To the reader: each result here is what a machine-learned model estimates the named functional would give, not a calculation or measurement. Some random noise has been added.

Estimated pair binding energy for a defect pair in Ge (Fd-3m) with a single Ag interstitial next to an interstitial Ti atom (remark: all defects neutral) (surrogate HSE06): 0.25 eV.
According to surrogate HSE06, the full dissociation energy (cost of separating the cluster into a vacancy and individual dopants, all neutral) for a cluster of one In and one Ga substituted next to a vacancy in germanium equals about 2.0 eV.
The predicted interstitial trapping energy (energy before capture minus energy after, neutral charge states throughout) for an extra Pd atom between lattice sites trapped by a cluster of four Be substituted next to a vacancy in silicon, using surrogate HSE06, is 2.34 eV.
Density functional theory with surrogate HSE06 puts the defect-pair binding energy for SiGe, ordered as zinc blende (the real alloy is random) containing substitutional Bi on the Ge site and Pt at a site normally held by Ge as nearest neighbours (remark: all defects neutral) at about 1.55 eV.
According to surrogate HSE06, the pair binding strength (energy by which the neutral pair lies below its separate neutral constituents) for the nearest-neighbour configuration of interstitial C and Na on the Si sublattice in SiGe, ordered as zinc blende (the real alloy is random) equals 3.0 eV.
The defect-defect binding energy for the nearest-neighbour configuration of Ca substituting for Ge and the Mn_Ge substitutional defect in Ge (remark: all defects neutral), according to surrogate HSE06, is 1.7 eV.
For a system consisting of a single In atom replacing Ge with the Na-on-Si substitution as its nearest neighbour in SiGe, the surrogate HSE06 pair binding strength (energy by which the neutral pair lies below its separate neutral constituents) is about 1.5 eV.
The entry for H occupying one Si site in the first coordination shell of Pt at an interstitial site in SiGe, ordered as zinc blende (the real alloy is random) records the surrogate HSE06 association energy (energy released on pairing, with all species neutral) as 3.12 eV.
For the complex formed when Pd at an interstitial site joins the TeV complex in Ge (Fd-3m), surrogate HSE06 gives the interstitial binding energy (relative to the existing neutral cluster and a distant neutral interstitial, positive if bound) as 3.0 eV.
In the case of a dopant-vacancy complex of composition ZnV in Si with the Mn interstitial attached, the interstitial trapping energy (energy before capture minus energy after, neutral charge states throughout) from surrogate HSE06 is 2.57 eV.
Estimated binding energy for Si with an interstitial Ta atom sitting right next to substitutional W on the Si site (remark: all defects neutral) (surrogate HSE06): 2.79 eV.
Checked the surrogate HSE06 pair stabilization energy (energy saved by combining two neutral defects into a neutral complex) for the Au_i defect adjacent to the W_Ge substitutional defect in SiGe, ordered as zinc blende (the real alloy is random) and got 0.91 eV.
In this work, the binding energy (neutral pair relative to its separate neutral parts, positive if bound) for substitutional Ag adjacent to Co at a site normally held by Si in silicon at the surrogate HSE06 level is 0.1 eV.
Estimated neutral complex binding energy for germanium containing an extra vanadium atom between lattice sites and the Zr_Ge substitutional defect as nearest neighbours (surrogate HSE06): about 1.7 eV.
